These calculated values have been blurred a little, so none is exact.

Approximate r2SCAN with hybrid band edges predicts the valence band offset (barrier for holes) for an amorphous Y0.9Ge0.1O1.55/GaN stack (remark: a learned potential made the glass) to be about 1.45 eV.
For reference, the approximate r²SCAN strongest segregation energy for Au in Cu at 450 K is -0.7 eV.
The entry for Li dissolved in Ta at 650 K records the approximate r²SCAN strongest segregation energy as about -0.8 eV.
As for the Al0.25Ga0.75N/GaN(0001) heterojunction with an interfacial F interstitial (2.85 x 10^14 cm^-2), the ΔE (interface interstitial minus main interface site) with approximate HSE comes out at about -0.01 eV.
Approximate HSE predicts the pair binding energy for (Zr_Al-N_i)⁻² formed from Zr_Al⁻¹ + N_i⁻¹ (energy cost of separating the pair) for the Zr–N complex (Zr_Al–N_i) in w-AlN to be about 2.92 eV.
Going by approximate HSE, the (+1/0) CTL above the VBM for the Zn–Zn complex (Zn_Al–Zn_Al) in α-Al2O3 should be 1.08 eV.
Method: approximate r²SCAN; property: change in the band discontinuities ΔEv and ΔEc (InAs minus GaSb); structure: the InAs/GaSb(001) heterojunction with an interfacial Cl interstitial (1.33 x 10^14 cm^-2); value: 0.15 eV.
Approximate HSE06 with spin–orbit coupling puts the barrier height for holes going from Al0.3125Ga0.6875P to In0.125Al0.875P for the junction between AlxGa1−xP (x = 0.3125) and InxAl1−xP (x = 0.125) on GaP(001) at 0.36 eV.
The approximate r²SCAN result for the total energy with the impurity replacing As in the first atomic layer of In0.25Ga0.75As minus that with it at the main interface site of Sb substituting for As at the In0.25Ga0.75As/GaAs(001) heterointerface (1.56 x 10^14 cm^-2) is 0.1 eV.
For an interfacial Ga_Ge or Ga_Si defect in the Si0.5Ge0.5/Si(111) heterostructure (1.95 x 10^14 cm^-2) (remark: the alloy is an ordered stand-in), we find the approximate r²SCAN E(impurity at interface) − E(impurity in bulk Si) to be -0.2 eV.
Checked the approximate r2SCAN+rVV10 unrelaxed work of adhesion for monolayer SnS on Sb(01-12) and got 0.5 J/m^2.
Based on approximate r2SCAN+rVV10 with HSE06 band edges, the ΦBn for Ta(110) on Sr-ended SrZrO3(010) (orthorhombic perovskite structure) is estimated at 0.8 eV.
Within approximate r²SCAN, the (0/−1) CTL above the VBM for a substitutional Y impurity at the Hf site (Y_Hf) in ferroelectric orthorhombic HfO2 comes to 0.1 eV.
In approximate HSE, the energy to transfer the dopant from the In0.5Ga0.5P interior to the interface associated with selenium substituted for arsenic or phosphorus at the interface between In0.5Ga0.5P and the GaAs(001) substrate (1.56 x 10^14 cm^-2) is about 0.0 eV.
